Estimates, from a fitted model

Columns: ML-estimated thermal conductivity [W/(m K)]; ML-estimated volume modulus [GPa]
YOSbSe2 is 1.6 60
Si0.15Ge0.85 is 14 78
Sr3Zr2Te7 is 0.65 42
manganese silicide (Mn2Si) is 9 150
BeGeS2 is 8 36
Cd0.99Cr0.01Se is 5.7 53
hafnium iron arsenide (HfFeAs) is 5.0 160
AuBiCl2S is 0.66 37
rubidium niobium sulfide (Rb3NbS4) is 1.0 18
cerium nickel phosphide (CeNiP) [Pnma, No. 62] is 3.2 100
Ca4GdAl0.15B2.85O10 [Cm] is 2.1 110
K3SbS3 (potassium trithioantimonate(III)) is 1.1 18
SnCl4 (stannic chloride) is 1.3 8
mercury cadmium fluoride (Hg0.85Cd0.15F2) is 1.1 90
potassium indium oxide (KInO2) is 5.9 100
BaSnPbS3 is 0.55 37
SnS0.13Se0.87 [Pnma, No. 62] is 1.1 34
Ti3Fe4SiO14 is 4.1 180
CuI2 (cupric iodide) [I4_1/acd, No. 142] is 1.3 19
Cu3As0.5Sb0.5S4 is 2.5 76
zinc beryllium selenide (Zn0.75Be0.25Se) is 5.7 72
magnesium thulium molybdenum oxide (Mg0.65Tm0.001Mo1.349O4) is 5.2 140
potassium barium cobalt arsenide (KBa1.96Co0.04As2) is 0.9 28
FeHgO2 is 6.5 100